Crystal & Theory & Remark & Result \\
\hline
Ta0.35Ca0.27Zr0.25Si0.13O1.905 glass & ML-r2SCAN+rVV10 & a learned potential made the glass & mass density 5.55 g/cm^3 \\
amorphous Si74Al26 oxide & ML-DFT (r2SCAN) & a learned potential made the glass & static dielectric constant 4.46 \\